# Properties predicted by machine learning for known or invented materials (not first-principles results)

When a ScB2(0001) [P6/mmm]/SrTa4O11(10-12) [P6322] stack is calculated with ML-r2SCAN+rVV10 with HSE06 band edges (remark: this method failed a lab check), the electron barrier is 0.56 eV.